Calculated results with some random noise added

monoclinic hafnia in P21/c, Mg_Hf–W_Hf center / approximate HSE06 hybrid DFT / binding energy Eb for (Mg_Hf-W_Hf)^2- from Mg_Hf^2- + W_Hf^0 (> 0 is attractive) 0.02 eV